Crystal & Space group & Case & Theory & Remark & Result \\
\hline
Na$_x$Ag$_{1-x}$NbO$_3$ (x = 0.5)/BaZrO$_3$ on a (001) BiInO$_3$ substrate & - & - & an ML model of a dielectric-dependent hybrid + SOC & this method failed a lab check & valence band step from BaZrO$_3$ to Na$_{0.5}$Ag$_{0.5}$NbO$_3$ 0.91 eV \\
CaCs$_2$Sb$_2$ & R-3m & - & ML-r²SCAN+rVV10 & - & heat of formation -0.78 eV atom⁻¹ \\
Hg$_2$BeTe$_3$ & Cmc2$_1$ & $\mathrm{Sr_{Hg}}$ defect, at the allowed chemical potentials that minimize its formation energy & ML-r²SCAN+rVV10 with HSE06 band edges & further charges may be stable & formation energy with the Fermi level at midgap 1.19 eV \\
SrCa$_5$Co$_2$Ge$_3$P$_2$ & Amm2 & - & ML-r2SCAN meta-GGA & - & estimated band gap E$_g$ 0.00 eV \\
CaAu$_{10}$In & Pmmm & - & ML-r2SCAN meta-GGA & - & Drude plasma frequency calculated with r2SCAN 5.22 eV \\
LaCuSeS & P2$_1$/c & - & ML-r2SCAN meta-GGA & - & high-frequency dielectric constant ε$_∞$ (r2SCAN) 9.3 \\
La$_3$IrAu$_2$ & C2/m & - & ML-r2SCAN meta-GGA & - & shear elastic modulus 19.2 GPa \\
NaSbO3/BiGa0.25Sc0.75O3 on LSAT(001) & - & - & an ML model of a dielectric-dependent hybrid + SOC & this method failed a lab check & conduction band step from NaSbO$_3$ to BiGa$_{0.25}$Sc$_{0.75}$O$_3$ 1.70 eV \\
GdPt$_2$Ga$_2$ & P4/nmm & - & ML-r2SCAN meta-GGA & - & ω$_p$ 4.32 eV \\
InPt$_5$Si & P4/mmm & - & ML-r2SCAN meta-GGA & - & bulk resistivity at room temperature 13.9 μΩ cm \\
PdGe$_{11}$O$_{24}$(210) surface & I4/m & from the bulk band edges & ML-r2SCAN meta-GGA & - & valence band maximum below the vacuum level 8.08 eV \\
Ba$_2$ZrO$_4$(110)/hexagonal MoTe$_2$(0001) junction & - & - & ML-r²SCAN+rVV10 with HSE06 band edges & - & valence band step from MoTe$_2$ to Ba$_2$ZrO$_4$ -1.34 eV \\
MoIr on 6H-SiC(000-1) & - & - & ML-r2SCAN meta-GGA & - & γ$_{int}$ 1.30 J m-2 \\
BaFeAu4Ga2 & R-3m & - & ML-r2SCAN meta-GGA & - & heat of formation -0.34 eV atom⁻¹ \\
Pm-3m HfRu(111) on P21/m ZrTe3(001) & - & - & ML-r²SCAN+rVV10 & this method failed a lab check & separation work 2.48 J m-2 \\
Sc$_3$NiIr$_2$Au$_3$ & P4mm & - & ML-r2SCAN meta-GGA & - & heat of formation -0.75 eV atom⁻¹ \\